ML-r2SCAN meta-GGA predicts that GePd3Ru7Pt (Fm-3m) has a daylight transmission at 10 nm thickness of 11 %.
ML-r2SCAN meta-GGA gives Lu8Ge16PdRh (#25) a daylight transmission at 10 nm thickness of 22 %.
ML-r2SCAN meta-GGA gives Y6SrAs2S3 (#12) a daylight transmission at 10 nm thickness of 64 %.
ML-r2SCAN meta-GGA gives Y4CuGa2 (#63) a daylight transmission at 10 nm thickness of 33 %.
ML-r2SCAN meta-GGA gives LaRu2Sn3 (#63) a daylight transmission at 10 nm thickness of 30 %.
ML-r2SCAN meta-GGA predicts that MgAuAl4 (#63) has a daylight transmission at 10 nm thickness of 11 %.
ML-r2SCAN meta-GGA gives Hf3PdPt2Zn2Ta (#44) a daylight transmission at 10 nm thickness of 21 %.
ML-r2SCAN meta-GGA gives CoPdCu2 (P-6m2) a daylight transmission at 10 nm thickness of 24 %.